LaPdGe2 (Cmcm, orthorhombic) by ML-r²SCAN -> E_form -0.89 eV per atom